These calculated values have been blurred a little, so none is exact

{"compound": "rhombohedral YOF", "space_group": "R-3m", "system": "Zn hopping between interstitial positions, neutral charge state", "method": "approximate r²SCAN", "ΔEm for migration in the (0 0 1) plane [eV]": 0.63}